According to ML-RPBE, the (011) facet of C$_6$H$_4$N$_3$Cl (P$\bar{1}$, no. 2) has a S adsorption energy (RPBE) of 0.83 eV.